Output of a DFT surrogate for materials that may not exist (not calculations):

[ML-r2SCAN+rVV10 shifted to the HSE06 gap] triclinic C12F6N4 in P-1: Δn at 589 nm = 1.13
[ML-r²SCAN] tetragonal InGaSiAgSeS4 in I-4: electron polaron stabilization energy = 26 meV
[ML-r2SCAN+rVV10 shifted to the HSE06 gap] tetragonal As2O2ICl in P4mm: refractive index in the long-wavelength limit = 2.47
[ML-r2SCAN shifted to the HSE06 gap] CsKLa2Cr2Mo2O16 in P-1: Δn at 589 nm = 0.040